These calculated values have been blurred a little, so none is exact.

If you need the impurity segregation energy from the bulk for As substituting for Si in plane 2 (site 1, 4 Si neighbors) at the a-Pt0.50Si0.50/Si interface, sample 2, approximate r2SCAN (VASP, relaxed, spin orbit: False) gives about -0.85 eV.
The short answer is that the approximate r2SCAN E_seg (relative to bulk GaAs) for substitutional Si on the Ga or In site at the In0.25Ga0.75As/GaAs(001) heterointerface (1.56×10¹⁴ atoms/cm²) is about -0.05 eV.
Note that the approximate r2SCAN (VASP, relaxed) impurity segregation energy from the bulk for S_Si in the film at the a-Ti0.50Si0.50/Si interface (sample 3, site 3, neighbors: 5 Ti, 2 Si) is about -2.73 eV.
Next is N_B–Al_B in hexagonal BN, where approximate r2SCAN puts the binding energy Eb (isolated defects minus complex) for Al_B[0] + N_B[0] -> (Al_B-N_B)[0] at about 0.4 eV.
For the binding energy Eb (isolated defects minus complex) for neutral pair from neutral constituents for Sn_In–Si_In in CuAu-I ordered InGaAs2 (P-4m2, no. 115, modeled as an ordered alloy), the approximate HSE06 value is about 0.1 eV.
Density functional theory with approximate r2SCAN with HSE06 band edges puts the hole barrier height for TiB2 on a Ga2AsP (110) substrate (remark: this method failed a lab check: a barrier's change between two contacts on one III–V crystal; this method failed a lab check: a barrier's change between two nitrides or other such compounds on Si or Ge) at 0.71 eV.
For interstitial Fe diffusion in MgO (q=0, unpaired electrons: 2), the Em (3D) at the approximate r2SCAN level of theory is 0.59 eV.
For reference, the approximate r2SCAN E(+2/+1) - E_VBM for Vac_Al–Ca_Al in corundum (Al2O3) (remark: Ca_Al–v_Al(+2) can rearrange into a lower defect; the host may rearrange around Ca_Al–v_Al(+2); Ca_Al–v_Al(+1) can rearrange into a lower defect; a lower state of Ca_Al–v_Al(+1) may be missing; Ca_Al–v_Al can rearrange into a lower defect) is -0.41 eV.
What does approximate HSE06 + SOC give for the valence band offset Ev(MgS) − Ev(In0.375Ga0.625As0.25P0.75) of the MgS/In0.375Ga0.625As0.25P0.75 heterojunction (substrate: GaAs(110))? about -2.24 eV.
For the binding energy Eb (isolated defects minus complex) for p-type limit, EF = Ev for C on As's site next to interstitial H in CuAu-I ordered InGaAs2 (P-4m2, an ordered alloy), the approximate HSE06 value is 1.92 eV.
We consider the AlGaAs2/a-Zr0.9Al0.1O1.95 interface (remark: a learned potential made the glass; this method failed its lab check), for which the approximate r2SCAN with hybrid band edges hole tunneling barrier is 3.03 eV.
